| Compound | Method | Remark | Formation energy per atom (E$_{form}$) [eV atom⁻¹] |
|---|---|---|---|
| amorphous Mg53Al38P9 | ML-r²SCAN | a learned potential made the glass | -0.12 |
| melt-quenched amorphous Ba$_{21}$Te$_{39}$S$_{40}$ | ML-r2SCAN+rVV10 | a learned potential made the glass | -0.59 |
| amorphous Ga72Y28 oxynitride with 19% N | ML-r2SCAN+rVV10 | a learned potential made the glass | -2.23 |
| amorphous Si54H16N30 at 2.004 g/cm³ | ML-r2SCAN+rVV10 | a learned potential made the glass | -0.38 |
| amorphous Si71Al20B9 oxynitride with 52% N | ML-r2SCAN+rVV10 | a learned potential made the glass | -1.90 |
| melt-quenched amorphous Zr$_{12}$Si$_{20}$As$_{32}$Te$_{36}$ | ML-r2SCAN+rVV10 | a learned potential made the glass | -0.14 |
| melt-quenched amorphous Sr$_{34}$Te$_{26}$Se$_{22}$S$_{18}$ | ML-r2SCAN+rVV10 | a learned potential made the glass | -1.11 |
| amorphous Sr39Al37Ti15Hf9 oxide | ML-r2SCAN+rVV10 | a learned potential made the glass | -3.33 |
| melt-quenched amorphous Hf$_{89}$H$_{11}$ (density 2.259 g/cm³) | ML-r2SCAN+rVV10 | a learned potential made the glass | 0.11 |
| melt-quenched amorphous Ta$_{0.81}$Mg$_{0.19}$O$_{1.869}$N$_{0.231}$ | ML-r2SCAN+rVV10 | a learned potential made the glass | -2.85 |
| amorphous Te84Sn11Ti5 oxide | ML-r2SCAN+rVV10 | a learned potential made the glass | -1.27 |
| melt-quenched amorphous Si$_{0.84}$Ca$_{0.16}$O$_{1.038}$N$_{0.535}$ | ML-r2SCAN+rVV10 | a learned potential made the glass | -2.33 |
| amorphous Ti76Ba24 oxide | ML-r2SCAN+rVV10 | a learned potential made the glass | -3.38 |
| amorphous Ge72Si18Ni10 oxide | ML-r2SCAN+rVV10 | a learned potential made the glass | -1.94 |
| melt-quenched amorphous Si$_{30}$C$_{34}$N$_{18}$H$_{18}$ (at.%, density 2.905 g/cm³) | ML-r2SCAN+rVV10 | a learned potential made the glass | -0.16 |
| a-Fe$_{47}$Ba$_{39}$Cu$_{14}$ | ML-r²SCAN | a learned potential made the glass | 0.12 |
| melt-quenched amorphous Y$_{54}$N$_{37}$O$_9$ (density 2.537 g/cm³) | ML-r2SCAN+rVV10 | a learned potential made the glass | -1.88 |
| melt-quenched amorphous Ge$_{0.65}$Y$_{0.35}$O$_{0.765}$N$_{0.706}$ | ML-r2SCAN+rVV10 | a learned potential made the glass | -1.68 |
| amorphous Cr76Ni16B8 | ML-r²SCAN | a learned potential made the glass | 0.33 |
| melt-quenched amorphous 53TeO$_2$·29SiO$_2$·11TiO$_2$·7BaO | ML-r2SCAN+rVV10 | a learned potential made the glass | -2.00 |
| melt-quenched amorphous Si$_{47}$N$_{42}$H$_{11}$ (at.%, density 2.346 g/cm³) | ML-r2SCAN+rVV10 | a learned potential made the glass | -0.68 |
| melt-quenched amorphous Ta$_{0.75}$Mg$_{0.2}$Al$_{0.05}$O$_{0.86}$N$_{0.86}$ | ML-r2SCAN+rVV10 | a learned potential made the glass | -2.14 |
| melt-quenched amorphous (SnO$_2$)$_{0.583}$(In$_2$O$_3$)$_{0.19}$(ZnO)$_{0.226}$ | ML-r2SCAN+rVV10 | a learned potential made the glass | -1.73 |
| a-Cu$_{86}$Mo$_{14}$ | ML-r²SCAN | a learned potential made the glass | 0.22 |
| amorphous P69La31 | ML-r²SCAN | a learned potential made the glass | -1.01 |
| a-W$_{51}$Co$_{23}$Al$_{16}$Ni$_{10}$ | ML-r²SCAN | a learned potential made the glass | 0.19 |
| melt-quenched amorphous 38.9Al$_2$O$_3$·26.4WO$_3$·25SiO$_2$·9.7CaO | ML-r2SCAN+rVV10 | a learned potential made the glass | -2.91 |
| melt-quenched amorphous Sr$_{0.4}$Si$_{0.41}$Al$_{0.19}$O$_{0.721}$N$_{0.522}$ | ML-r2SCAN+rVV10 | a learned potential made the glass | -2.37 |
| melt-quenched amorphous 33.1B$_2$O$_3$·17.3Al$_2$O$_3$·28.6SiO$_2$·21.1TiO$_2$ | ML-r2SCAN+rVV10 | a learned potential made the glass | -2.86 |
| a-Ni$_{47}$Ta$_{15}$B$_{38}$ | ML-r²SCAN | a learned potential made the glass | -0.23 |
| melt-quenched amorphous Ge$_{86}$Si$_{14}$ | ML-r2SCAN+rVV10 | a learned potential made the glass | 0.20 |
| melt-quenched amorphous Ta$_{0.74}$Al$_{0.26}$O$_{0.811}$N$_{0.952}$ | ML-r2SCAN+rVV10 | a learned potential made the glass | -2.08 |